Estimates, from a fitted model

Columns: ML-estimated polycrystalline bulk modulus [GPa]; ML-estimated atomic volume [Å³]; ML-estimated linear thermal expansion coefficient [×10⁻⁶ K⁻¹]; ML-estimated highest phonon frequency [cm⁻¹]
Se₂Rh₃ = 158 16.1 10.3 274
Ba₄CeCd₃P₇Ge₂ = 50 26 12.5 330
tetragonal Mn₂Sb₀.₆Sn₀.₄ [No. 129] = 61 17.1 24.6 246
Ca₀.₉₉Sr₀.₀₁CO₃ = 70 11.8 20.6 1524
cubic Pd₂P₃C [No. 213] = 114 15.2 9.3 940
SrMgH4 = 44.0 12.2 14.3 1377
Sr₄Ca₂O₇ = 97 15.8 13.2 450
MnSb₂Te₀.₂₄Se₃.₇₆ = 29.9 26 14.5 223
CeMg₅ = 40.0 26 17.8 286
CaTm₂Co₂Sb₄ = 73 23 13.5 240
ZrGe = 130 18.6 9.9 265
hexagonal Cr(IO₃)₃ [No. 173] = 41.8 14.6 20.4 852
TiSr₂BiBrO₅ = 58 17.3 13.2 768
K₃TaPdF₁₂ = 22.2 15.5 30.0 682
CdGeS₃ = 37.2 23 9.1 415
Gd₂ZnReO₆ = 166 12.1 9.0 718